Surrogate-model predictions

With ML-predicted r2SCAN+rVV10, we obtain for the BaAl2O4(0001) (P6322)/SrGeTeO6(0001) (P312) interface a separation work of 1.43 J/m².